A fitted model's guesses for possibly hypothetical materials

Task: estimate the ML-r2SCAN result for the Mg-Ni-Ir compound MgNi₁₂Ir₂ (space group R3).
Answer: ε2^inter(1 eV) 57

Q: What does ML-r2SCAN give for the Ca-Sn-Bi compound CaSn₄Bi (space group Immm)?
A: The ε2^inter(1 eV) is 60.

Task: estimate the ML-r2SCAN result for Y2Al3Sn (space group Pmm2).
Answer: ε2^inter(1 eV) 18.6

Task: estimate the ML-r2SCAN result for Lu2Al2CrInCu3Ni3 (space group P-3).
Answer: ε2^inter(1 eV) 36.6

Q: What does ML-r²SCAN+rVV10 give for strontium tin selenide (SrSnSe₂) (space group P4/mmm)?
A: The ε2^inter(1 eV) is 9.3.

Task: estimate the ML-r2SCAN result for the Ti-Mo-Rh compound Ti₃Mo₂Rh (space group P4/mmm).
Answer: ε2^inter(1 eV) 47.3

Task: estimate the ML-r2SCAN result for the Al-Hf-Rh compound Al₃HfRh₈ (space group R3m).
Answer: ε2^inter(1 eV) 51.6

Task: estimate the ML-r2SCAN result for La3 P5 Si1 (space group P6₃/mcm).
Answer: ε2^inter(1 eV) 7.1

Task: estimate the ML-r2SCAN result for Cu6Pd2Rh (space group C2/m).
Answer: ε2^inter(1 eV) 45.7

Q: What does ML-r2SCAN give for La1 Pt2 Sb1 Zn1 (space group I4̄m2)?
A: The ε2^inter(1 eV) is 29.1.

Q: What does ML-r2SCAN give for Co3 Hf4 Mn2 Pt3 Zr14 (space group R3̄)?
A: The ε2^inter(1 eV) is 43.5.

Task: estimate the ML-r2SCAN result for calcium platinum ruthenium germanide (Ca₂Pt₂RuGe₃) (space group Cm).
Answer: ε2^inter(1 eV) 26.0

Task: estimate the ML-r2SCAN result for La2RhSn4 (space group Amm2).
Answer: ε2^inter(1 eV) 22.2

Q: What does ML-r2SCAN give for Al6 As1 Ru5 (space group C2/c)?
A: The ε2^inter(1 eV) is 21.8.

Task: estimate the ML-r2SCAN result for the Mg-Zn-Ga-Ni compound Mg₁₂Zn₆GaNi₇ (space group P3̄m1).
Answer: ε2^inter(1 eV) 23.9

Task: estimate the ML-r2SCAN result for In3NiPd3Ru2Rh3 (space group C2/c).
Answer: ε2^inter(1 eV) 61